None of the values below was calculated or measured; each is a machine-learned estimate of what the named method would yield. Some random noise has been added.

This section concerns Ni on a host lattice site immediately neighbouring the In-on-Si substitution in Si, whose defect binding energy (pair and separate parts all uncharged, positive means bound) in ML-estimated HSE06 is 0.5 eV.
Using ML-estimated r2SCAN+rVV10, we find that the work of separation (relaxed, with the impurity staying on whichever surface gives the lower energy) for a film of Rh(001) on Si3N4(0001) (β-silicon nitride structure) with 1.2e15 H atoms per square centimetre at the interface (remark: this method failed its lab check) is about 1.6 J/m².
Q: What is the ML-estimated r2SCAN minimum segregation energy (interface minus semiconductor interior, at the most favourable site) for the Na (bcc)/Si(110) heterointerface hosting Mg substituting for Si (remark: an idealized interface)? A: -2.5 eV.
For reference, the ML-estimated HSE06 binding energy (cost of moving the two defects far apart, all species neutral) for Ti occupying one Sc site immediately neighbouring vanadium occupying one Sc site in bixbyite Sc2O3 is 0.6 eV.
As for A-type sesquioxide-type La2O3(0001) coated with Nb(110), with a sheet density of 5.3e14 S atoms per cm² at the boundary (remark: this method failed a lab check: a work of adhesion's change between two substrates), the relaxed separation work with ML-estimated r2SCAN+rVV10 comes out at 0.4 J/m2.
Next is Te substituting for Si at the Si(001) face beneath a layer of amorphous Mg0.8Al0.2O1.1 (remark: an idealized interface; a learned potential made the glass), where ML-estimated r2SCAN puts the segregation energy at -0.4 eV.
For one Sr atom in place of a host Si atom immediately neighbouring an extra Mo atom between lattice sites in silicon, the neutral complex binding energy at the ML-estimated HSE06 level of theory is 2.70 eV.
For a system consisting of one B atom in an interstitial position trapped by a vacancy decorated with three B on adjacent substitutional sites in silicon, the ML-estimated HSE06 incremental binding energy (separate cluster and interstitial minus the combined complex, all neutral) is about 5.1 eV.
The incremental interstitial binding energy obtained with ML-estimated HSE06 for the complex formed when an extra S atom between lattice sites joins the SV cluster in Si (remark: all defects neutral) is 5.5 eV.
What does ML-estimated r2SCAN give for the dopant segregation energy (best interface site relative to the semiconductor interior, negative if the interface is preferred) of Se on a host lattice site at the boundary between SiGe(001) and a film of Cr3Ge (remark: an idealized interface)? about -2.1 eV.
